Task: estimate the ML-r²SCAN+rVV10 result for neutral V_S in dysprosium gallium sulfide (Dy3GaS6) (P21) (S-rich).
Answer: formation energy E_f 3.16 eV